compound	space group	case	theory	remark	result
amorphous Si59Y29La12 oxynitride with 36% N	-	-	ML-r²SCAN	a learned potential made the glass	form. energy -2.57 eV atom⁻¹
Mg2TaPd4Au	P-6m2, No. 187	-	ML-r²SCAN	-	formation enthalpy -0.49 eV atom⁻¹
Na3Li3TaCu3Sn4O14	Cmcm, No. 63	-	ML-r2SCAN+U	-	static relative permittivity 16.0
(10-10)-oriented NaCr(SeO3)2 surface	P3, No. 143	-	ML-r2SCAN+U	-	valence band maximum below the vacuum level 6.01 eV
Rb4ThGe4B4S4O30	C2/c	Rb on Th's site	ML-r2SCAN with HSE06 band edges	further charges may be stable	charge-state transition level (1+/0) referenced to the VBM 1.06 eV
Ta3AlCd4GaCo6	I-4, No. 82	-	ML-r²SCAN	-	formation enthalpy -0.03 eV atom⁻¹
(10-11)-oriented Ru2Pt3 surface	P-3m1, No. 164	-	ML-RPBE	-	O adsorption energy (RPBE) 0.39 eV
non-crystalline (SnO2)0.85(ZnO)0.114(Ga2O3)0.021(Al2O3)0.016	-	-	ML-r2SCAN+rVV10	a learned potential made the glass	density 6.40 g/cc
Mg7Sn2Sb2	R-3m	-	ML-r2SCAN+rVV10	-	K_0 44.1 GPa
(001)-oriented Bi3TeS6 surface	P2_1/m, No. 11	-	ML-r²SCAN	-	E_vac − E_F 4.98 eV
CdTe(110)/PdGe interface	-	-	ML-r²SCAN	-	interfacial energy 0.78 J/m²
Dy4BiPt5Se10	Pc, No. 7	-	ML-HSE	4f levels left out	estimated bandgap 0.00 eV
LaAlN2	Pnma, No. 62	V_N	ML-HSE	further charges may be stable	charge-state transition level (1+/0) referenced to the VBM 2.00 eV
Ag2Rh3Si	R-3m, No. 166	-	ML-r²SCAN	-	formation enthalpy -0.19 eV atom⁻¹
KAlTeSe	F-43m, No. 216	-	ML-r2SCAN+rVV10	-	shear elastic modulus 11.5 GPa
MnAg2O2	I4_1/amd, No. 141	-	ML-PBE0	-	estimated bandgap 2.08 eV
La2CrVS6	P2_1/c, No. 14	-	ML-r²SCAN	-	effective mass of holes 2.55 m_e
non-crystalline (SiO2)0.718(Al2O3)0.167(B2O3)0.115	-	-	ML-r2SCAN with HSE06's shift	a learned potential made the glass; this method failed a lab check	estimated Tauc band gap 6.99 eV
CaGe4O9	R3m, No. 160	-	ML-r²SCAN	-	K_0 130 GPa
SnW(PO4)2	C2/m, No. 12	-	ML-r2SCAN+U+rVV10 and HSE06	-	ion-clamped dielectric constant 3.57
HfV2CoCu	R-3m, No. 166	-	ML-r²SCAN	-	estimated bandgap 0.00 eV
NaRuF4	C2/c, No. 15	-	ML-HSE	-	estimated bandgap 2.58 eV
non-crystalline (SiO2)0.51(ZrO2)0.28(MgO)0.21	-	-	ML-r2SCAN+rVV10	a learned potential made the glass	energy of formation from the elements -3.16 eV atom⁻¹
RuAl(110)/ML MoS2 junction	-	-	ML-r2SCAN+rVV10 with HSE06 band edges	this method failed a lab check	Φ_Bn 0.79 eV